Output of a DFT surrogate for real and hypothetical materials.

Task: estimate the ML-r2SCAN result for magnesium carbodiimide (#166).
Answer: F_vib(600 K) 29 meV atom⁻¹

Task: estimate the ML-r2SCAN result for O2FeRuAs2 (#6).
Answer: elastic modulus c44 44.3 GPa

Task: estimate the ML-r2SCAN+rVV10 result for Y5Si3 (#193).
Answer: net spin moment 0.017 Bohr magnetons per atom

Task: estimate the ML-r2SCAN result for Hf2MgSi (Pmc21).
Answer: ρλ along the worst axis 36.3 ×10⁻¹⁶ Ω m²

Q: What does ML-r2SCAN+rVV10 give for ZnCdS2 (P-4m2)?
A: The cohesive energy Ec including the spin-orbit interaction is 3.10 eV/atom.

Q: What does ML-HSE06 give for Ba8Cd2Si3I14 (#148)?
A: The predicted direct band gap is 1.82 eV.

Q: What does ML-HSE06 give for Ga(SO4)F (#15)?
A: The reflectivity below the band gap is 0.0539.

Task: estimate the ML-r2SCAN result for barium metaphosphate (#62).
Answer: crystallographic density Dx 3.82 g/cc